Surrogate-model predictions

Task: estimate the estimated r2SCAN+rVV10 result for TiO(20$\bar{1}$) [C2/m]/YGe(010) [Cmcm].
Answer: ideal work of separation (W$_{sep}$) 2.36 J/m2

Task: estimate the estimated r2SCAN+rVV10 result for BaMoO$_3$(100) [Pm$\bar{3}$m]/Bi$_2$TeO$_5$(100) [Aem2] (remark: this method failed a lab check: work of separation).
Answer: ideal work of separation (W$_{sep}$) 1.36 J/m2

Task: estimate the estimated r2SCAN+rVV10 result for Ca(110) [Fm$\bar{3}$m]/Li$_2$Te(111) [Fm$\bar{3}$m] (remark: this method failed a lab check: work of separation).
Answer: ideal work of separation (W$_{sep}$) 0.61 J/m2

Q: What does estimated r2SCAN+rVV10 give for RbNdSe$_2$(10$\bar{1}$4) [R$\bar{3}$m]/AgGaS$_2$(110) [I$\bar{4}$2d]?
A: The ideal work of separation (W$_{sep}$) is 0.51 J/m2.